Neural-network predictions for known or invented materials (not simulated directly):

## CrSbS₃ homobilayer
ML-r2SCAN+rVV10 results
remark: this method failed a lab check
reversible work of separation per unit interface area: 0.328 J/m^2

## LiOH homobilayer
ML-r2SCAN+rVV10 results
remark: this method failed a lab check
reversible work of separation per unit interface area: 0.307 J/m^2

## PdTe homobilayer
ML-r2SCAN+rVV10 results
remark: this method failed a lab check
reversible work of separation per unit interface area: 0.761 J/m^2

## GdCl₂ homobilayer
ML-r2SCAN+rVV10 results
remark: this method failed a lab check
reversible work of separation per unit interface area: 0.217 J/m^2

## bilayer Sc2AsBr2
ML-r2SCAN+rVV10 results
remark: this method failed a lab check
reversible work of separation per unit interface area: 0.234 J/m^2

## bilayer ThSe₂ (space group 160)
ML-r2SCAN+rVV10 results
remark: this method failed a lab check
reversible work of separation per unit interface area: 0.309 J/m^2

## bilayer CaBi2Te4
ML-r2SCAN+rVV10 results
remark: this method failed a lab check
reversible work of separation per unit interface area: 0.290 J/m^2

## PtS₂Br₂ homobilayer
ML-r2SCAN+rVV10 results
remark: this method failed a lab check
reversible work of separation per unit interface area: 0.257 J/m^2

## SnH₄ homobilayer
ML-r2SCAN+rVV10 results
remark: this method failed a lab check
reversible work of separation per unit interface area: 0.188 J/m^2

## RbRe₂O₄F₇ homobilayer
ML-r2SCAN+rVV10 results
remark: this method failed a lab check
reversible work of separation per unit interface area: 0.287 J/m^2

## GeS homobilayer
ML-r2SCAN+rVV10 results
remark: this method failed a lab check
reversible work of separation per unit interface area: 0.461 J/m^2

## bilayer ZrTaS4
ML-r2SCAN+rVV10 results
remark: this method failed a lab check
reversible work of separation per unit interface area: 0.320 J/m^2